Learned estimates of DFT results

Task: estimate the ML-r²SCAN result for Heusler GaHfPd2.
Answer: B 166 GPa

Task: estimate the ML-r²SCAN result for Mg2Sc2CuAgIrPt in P3m1.
Answer: B 111 GPa

Task: estimate the ML-r²SCAN result for hexagonal ReScC in P-62m.
Answer: B 237 GPa

Task: estimate the ML-r²SCAN result for tetragonal Ga4CoNi3Y2 in P-4m2.
Answer: B 116 GPa

Q: What does ML-r²SCAN+rVV10 give for Ti2Ga2Cu3Bi2S8 in P21/m?
A: The B is 42 GPa.

Q: What does ML-r²SCAN+U give for BaMg4Ni6O15 in Im-3m?
A: The B is 150 GPa.

Task: estimate the ML-r²SCAN result for Mg5Ru4In in P4/mmm.
Answer: B 98 GPa

Q: What does ML-r²SCAN give for monoclinic Pt9IrZn5Ta6 in C2/m?
A: The B is 231 GPa.

Q: What does ML-r²SCAN give for Y2Cu4Ga3Sb in P-4m2?
A: The B is 98 GPa.

Q: What does ML-r²SCAN give for monoclinic CuSc3Si3 in C2/m?
A: The B is 112 GPa.

Q: What does ML-r²SCAN give for tetragonal V2Ni4AsPd2 in I4/m?
A: The B is 198 GPa.

Q: What does ML-r²SCAN give for HfPdSn in P21/m?
A: The B is 132 GPa.

Q: What does ML-r²SCAN+U give for MgNiAlO6 in C2?
A: The B is 147 GPa.

Q: What does ML-r²SCAN give for ZnV5Ir2 in P-4m2?
A: The B is 238 GPa.

Q: What does ML-r²SCAN give for monoclinic BiSn9Nb11Sc2 in C2?
A: The B is 130 GPa.

Q: What does ML-r²SCAN give for tetragonal Cu2VZr3 in P4/mmm?
A: The B is 111 GPa.

Q: What does ML-r²SCAN give for triclinic Na2K2GeO4 in P-1?
A: The B is 46 GPa.

Task: estimate the ML-r²SCAN result for monoclinic CrSc6As3N2 in C2/m.
Answer: B 109 GPa

Task: estimate the ML-r²SCAN result for orthorhombic Nb2O5 (niobium pentoxide) in Cmcm.
Answer: B 112 GPa

Q: What does ML-r²SCAN give for monoclinic W6HfTl8O24 in C2/m?
A: The B is 35 GPa.

Q: What does ML-r²SCAN give for tetragonal Ni9TiSb2 in P4/mmm?
A: The B is 192 GPa.

Task: estimate the ML-r²SCAN+rVV10 result for orthorhombic CaGeTe2 in Pmn2_1.
Answer: B 38 GPa

Task: estimate the ML-r²SCAN result for Sc2AgAuGe2 in P3m1.
Answer: B 99 GPa

Q: What does ML-r²SCAN give for hexagonal IrZr6Sb2 in P-62m?
A: The B is 124 GPa.

Q: What does ML-r²SCAN give for rhombohedral Ni2Nb3O4 in R-3m?
A: The B is 202 GPa.

Q: What does ML-r²SCAN give for hexagonal HfFeV4N2 in P-6m2?
A: The B is 177 GPa.

Task: estimate the ML-r²SCAN+rVV10 result for rhombohedral SnCaTe2 in R3m.
Answer: B 35 GPa

Q: What does ML-r²SCAN+rVV10 give for CsLi3Gd2Si2Te9 in R-3?
A: The B is 21 GPa.

Q: What does ML-r²SCAN give for cubic Pd6AgYO8 in Pm-3?
A: The B is 186 GPa.

Task: estimate the ML-r²SCAN result for Cs4Te3Mo3O20 in P1.
Answer: B 38 GPa

Task: estimate the ML-r²SCAN result for Mo4InB4 in Immm.
Answer: B 236 GPa

Task: estimate the ML-r²SCAN+U result for SrMnTeO6 in P-1.
Answer: B 100 GPa